Estimates from a network trained on simulations for materials that may not exist:

ML-r²SCAN run on hexagonal Y3NiGaS7 [#173], at 300 K finished: median speed (heat carriers) = 2.71 km/s